A fitted model's guesses for real and hypothetical materials

Q: What does an ML model of a dielectric-dependent hybrid + spin-orbit coupling give for the junction between β-AlGaO3 and β-(AlxGa1−x)2O3 (x = 0.375), strained to β-Al0.5Ga1.5O3 (−201) (remark: this method failed a lab check)?
A: The conduction band offset ΔEc (positive if lower in β-AlGaO3) is -0.26 eV.